Please note that all values here are machine-learned estimates of the indicated method's results, not actual calculations or measurements. Some random noise has been added.

Estimated r2SCAN puts the segregation energy per atom (most stable interface position minus a position inside the semiconductor) for substitutional Al on the Si site at the interface of Si(110) with an overlayer of TaNi2Ga (remark: an idealized interface) at about -1.2 eV.
Next is an interstitial Ni atom held at the B2V cluster in silicon, where estimated HSE06 puts the trap binding energy (last interstitial only, all species neutral, positive if trapped) at 3.0 eV.
In the estimated r2SCAN+rVV10 description of Bi(0001) bonded to calcium hexaboride-type YB6(111) with Cl at a dose of 8.7e14 cm^-2 in between (remark: this method has passed no lab check, and failed one on pairs that react), the separation energy per unit area (after relaxation, impurity kept on the side that minimizes the energy) is 0.45 J/m².
With exchange and correlation described by estimated HSE06, the pair binding energy (neutral charge states, negative if unbound) for the F-on-O substitution adjacent to one Ni atom in an interstitial position in In2O3 is 0.26 eV.
The estimated HSE06 number for the pair binding strength (energy by which the neutral pair lies below its separate neutral constituents) of GaAs with interstitial H sitting right next to P on the Ga sublattice is 1.4 eV.
In this work, the total complex binding energy (summed formation energies of the neutral constituents minus that of the neutral cluster) for a vacancy decorated with three B on adjacent substitutional sites in Si at the estimated HSE06 level is 1.98 eV.
